tantalum hafnium titanium oxide glass (Ta0.83Hf0.12Ti0.05O2.415) | ML-r2SCAN+rVV10 (remark: a learned potential made the glass) | gravimetric density: 7.6 g/cm3
K2CaP2O7 (Pnn2), interstitial calcium (Ca_i) diffusion, ion charge: 2, path: the easiest | ML-HSE06 on a learned potential's paths | E_mig: 0.9 eV
VB on an InGaAs2 (001) substrate | ML-r2SCAN with HSE06 band edges (remark: this method failed a lab check) | barrier height ΦBn: -0.1 eV
Os (0001) coating on Ta-terminated Ta2B (001) | ML-r2SCAN+rVV10 (remark: this method failed a lab check) | ideal work of separation: 6.1 J m⁻²
BaLa2Dy4Te5Se5 (Pmn21) | ML-DD-RSH-CAM with spin-orbit coupling (remark: 4f levels left out) | predicted band gap Eg: 1.3 eV
MoS3 (2L) | ML-r2SCAN+rVV10 (remark: this method failed a lab check) | W_sep: 0.32 J m⁻²
CO2 (Pm-3m), Sc on C's site | an ML model of the study of a defect (r2SCAN, against HSE06's band edges) (remark: further charges may be stable) | defect formation energy E_f (EF at midgap, most favorable chemical potentials): 4.3 eV
largely disordered Sc3Ni electrode on Al2O3, with 7 O/nm² at the interface | ML-r²SCAN (remark: a learned potential made the glass; this method failed a lab check) | effective work function (EWF): 3.2 eV
ZrTe3 on diamond(111) | ML-r2SCAN with HSE06 band edges (remark: this method failed a lab check) | barrier height ΦBn: 3.8 eV
CsRb2BO3 (Pmmn) | ML-HSE | predicted band gap Eg: 4.1 eV
Ba2MgIr4Ge4 (Cmcm), interstitial germanium (Ge_i) diffusion, path: the easiest | ML-r2SCAN on a learned potential's paths | E_mig: 0.6 eV
film of cubic ZnGa2O4 (110) on cubic Sc2O3 (100) | ML-r2SCAN+rVV10 (remark: this method failed a lab check) | ideal work of separation: 2.3 J m⁻²